ML-DFT-r2SCAN predicts that the (001) surface of Sc3Mg [P4/mmm] has a work function φ of 3.3 eV. ML-DFT-r2SCAN predicts that a (113) slab of tetragonal Cr₂MnPt₉ [P4/mmm, No. 123] has a work function φ of 5.2 eV. ML-DFT-r2SCAN gives the (011) surface of Y2MgZr3N6 [C2/m] a work function φ of 2.2 eV. ML-DFT-r2SCAN predicts that a (110) slab of orthorhombic La₅ON₄ [Immm, No. 71] has a work function φ of 1.7 eV. ML-DFT-r2SCAN gives a (101) slab of orthorhombic Y₃InC₂ [Pmmn, No. 59] a work function φ of 3.1 eV. ML-DFT-r2SCAN gives a (130) slab of orthorhombic Sc₄BeB₆ [Cmmm, No. 65] a work function φ of 3.6 eV. ML-DFT-r2SCAN predicts that the (01-15) surface of Sc4GeS2 [R-3m] has a work function φ of 3.4 eV. ML-DFT-r2SCAN gives the (0001) surface of Li3Cu2Ti4 [P-3m1] a work function φ of 2.8 eV.